{"formula": "Ca2La2Se6", "sg": "R-3", "xc": "ML-r2SCAN+rVV10", "energy separation between the two highest valence bands [eV]": 0.01}
{"formula": "KRb3Cu4Sb4Cl24", "sg": "P21", "xc": "ML-r2SCAN+rVV10", "energy separation between the two highest valence bands [eV]": 0.01}
{"formula": "BZrBr7", "sg": "Pc", "xc": "ML-r2SCAN+rVV10", "energy separation between the two highest valence bands [eV]": 0.00}
{"formula": "Na6O(SbO4)I", "sg": "F-43m", "xc": "ML-r2SCAN meta-GGA", "energy separation between the two highest valence bands [eV]": 0.00}
{"formula": "Bi2ZnO4", "sg": "P4/ncc", "xc": "ML-r2SCAN meta-GGA", "energy separation between the two highest valence bands [eV]": 0.00}
{"formula": "CsKTl2Te2", "sg": "P-3m1", "xc": "ML-r2SCAN+rVV10", "energy separation between the two highest valence bands [eV]": 0.26}
{"formula": "Cs5LiBr6", "sg": "C2/m", "xc": "ML-r2SCAN+rVV10", "energy separation between the two highest valence bands [eV]": 0.00}
{"formula": "Lu2ZnS4", "sg": "Fd-3m", "xc": "ML-r2SCAN meta-GGA", "energy separation between the two highest valence bands [eV]": 0.00}